* junction between InGaAs (In fraction 0.5) and InAlAs (In fraction 0.5) on GaSb(110): ML-HSE06 + SOC (remark: this method failed a lab check) electron barrier from the first layer into the second 0.51 eV
* monoclinic Ag1 Al5 Se8 (space group C2/m, monoclinic): ML-r²SCAN hole mass 0.86 m_e
* tetragonal Mn1 N3 Ni8 Zn3 (space group P4/mmm, tetragonal): ML-r²SCAN plasma frequency 2.70 eV
* triclinic Al1 Ga14 S24 Ti1 (space group P1, triclinic): ML-r²SCAN bulk modulus 34.7 GPa